Predictions of a model fitted to DFT for possibly hypothetical materials (not first-principles results).

Calculations on the Fe2B/6H-SiC(0001) interface with ML-r2SCAN with HSE06 band edges (remark: this method failed a lab check) yield an electron barrier of 0.9 eV. Calculations on Co6 H6 I2 N2 O1 Sr1 (space group Pc, monoclinic) with ML-hybrid DFT (HSE06) yield an electronic permittivity of 5.0. Calculations on a-SiO2 with a largely disordered Pb3Ru overlayer with ML-DFT (r2SCAN) (remark: a learned potential made the glass) yield a unrelaxed work of separation of 0.1 J/m². Calculations on α-In2Se3 monolayer (octahedral In down) on a Ti(10-10) electrode with ML-r2SCAN+rVV10 with HSE06 band edges (remark: this method failed a lab check) yield an electron barrier of 0.1 eV. With ML-DFT (r2SCAN), we obtain for a-Al2O3 with a RhZr overlayer, with 4.5 interfacial O atoms per nm² (remark: a learned potential made the glass) a unrelaxed work of separation of 3.2 J/m². With ML-DFT (r2SCAN), we obtain for a neutral Vac_Bi center in Ac1 Bi1 Ca2 O6 (space group R3, rhombohedral) (under bismuth-rich conditions) a defect formation energy of 8.8 eV. Calculations on the (010) surface plane of Cr4 Cu3 S6 Te2 (space group P-1, triclinic) with ML-DFT (r2SCAN) yield a surface energy of 0.5 J/m2. Calculations on Ag1 Bi2 O8 Se1 (space group I-4m2, tetragonal) with ML-DFT (r2SCAN) yield a plasma frequency of 1.7 eV. Calculations on a dilute Rh solute in Hf (space group P6/mmm) with ML-DFT (r2SCAN) yield a heat of solution from its element of -0.3 eV. With an ML model of the study of adsorption in HSE06 (starting from r2SCAN+rVV10's structures), we obtain for the (001) surface plane of Ge1 La2 Te1 (space group C2/c, monoclinic) an adsorption energy of H by HSE06 of -0.3 eV. Calculations on NbZn3 on N-terminated diamond(001) with ML-DFT (r2SCAN) yield an interface energy of 3.1 J/m². With ML-r2SCAN+U, we obtain for NaTi11AlNi3O30 (space group C2/m) a bulk modulus of 168 GPa.